Surrogate-model predictions

formula & space group & case & theory & remark & result \\
\hline
MgO & Fm-3m & Na on Mg's site next to P on Mg's site & estimated DFT-HSE06 & shallow levels aren't counted & E(0/2+) - E$_{VBM}$ 3.3 eV \\
beta-Si$_3$N$_4$ & No. 176 & carbon incorporated on the silicon sublattice next to lutetium incorporated on the silicon sublattice & surrogate DFT-HSE06 & - & binding energy E$_b$ (C$_{\mathrm{Si}}^{×}$ + Lu$_{\mathrm{Si}}^{×}$ -> (C$_{\mathrm{Si}}$-Lu$_{\mathrm{Si}}$)$^{×}$, positive if bound) 1.51 eV \\
ZnTe & - & molybdenum incorporated on the zinc sublattice next to nitrogen incorporated on the tellurium sublattice & ML-estimated DFT-HSE06 & shallow levels aren't counted & acceptor ionization energy (-/0) 1.05 eV \\
diamond cubic Si & Fd-3m & Te on Si's site next to interstitial Fe & ML-estimated DFT-HSE06 & - & binding energy E$_b$ (Te$_{\mathrm{Si}}^{••}$ + Fe$_{\mathrm{i}}^{×}$ -> (Te$_{\mathrm{Si}}$-Fe$_{\mathrm{i}}$)$^{••}$, positive if bound) 0.13 eV \\
AlN & - & chlorine incorporated on the nitrogen sublattice next to beryllium at an interstitial site & ML-estimated DFT-HSE06 & - & binding energy E$_b$ (Fermi level at the conduction band minimum, positive if bound) 0.63 eV \\
YOF & No. 166 & Hf$_{\mathrm{i}}$ diffusion, rhombohedral, +4 charge state & ML-estimated DFT-r2SCAN & - & migration barrier 2.39 eV \\
BN & F-43m & Au migration by the interstitial mechanism, zinc-blende, charge -1 & ML-predicted DFT-r2SCAN & - & migration barrier 2.39 eV \\
α-quartz GeO$_2$ & - & nitrogen incorporated on the oxygen sublattice next to sulfur incorporated on the oxygen sublattice & ML-estimated DFT-HSE06 & shallow levels aren't counted & acceptor ionization energy (-/0) 3.56 eV \\
C & Fd-3m & Ge on C's site next to interstitial Li & estimated DFT-HSE06 & shallow levels aren't counted & donor ionization energy (0/+) 1.11 eV \\
monoclinic HfO$_2$ & No. 14 & cadmium incorporated on the hafnium sublattice next to silicon incorporated on the hafnium sublattice & surrogate DFT-HSE06 & - & binding energy E$_b$ (Cd$_{\mathrm{Hf}}$′′ + Si$_{\mathrm{Hf}}^{×}$ -> (Cd$_{\mathrm{Hf}}$-Si$_{\mathrm{Hf}}$)′′, positive if bound) 0.64 eV \\
4H-SiC & - & beryllium incorporated on the silicon sublattice next to vanadium incorporated on the carbon sublattice & ML-estimated DFT-HSE06 & - & binding energy E$_b$ (neutral defects, positive if bound) 4.26 eV \\
β-Ga$_2$O$_3$ & - & yttrium incorporated on the gallium sublattice next to zirconium incorporated on the gallium sublattice & surrogate DFT-HSE06 & - & binding energy E$_b$ (Y$_{\mathrm{Ga}}^{×}$ + Zr$_{\mathrm{Ga}}^{•}$ -> (Y$_{\mathrm{Ga}}$-Zr$_{\mathrm{Ga}}$)$^{•}$, positive if bound) 0.07 eV \\
α-Al$_2$O$_3$ & - & iron incorporated on the aluminum sublattice next to zinc incorporated on the aluminum sublattice & ML-DFT-HSE06 & shallow levels aren't counted & E$_{CBM}$ - E(-/0) 6.44 eV \\
α-quartz SiO$_2$ & - & nitrogen incorporated on the oxygen sublattice next to the silicon vacancy & ML-DFT-HSE06 & - & binding energy E$_b$ (Fermi level in the middle of the gap, positive if bound) 3.27 eV \\
NiSi & No. 62 & H$_{\mathrm{i}}$ diffusion, orthorhombic & ML-estimated DFT-r2SCAN & - & migration barrier 0.51 eV \\
ZnSe & - & Mo$_{\mathrm{i}}$ diffusion, neutral & surrogate DFT-r2SCAN & - & migration barrier 0.98 eV \\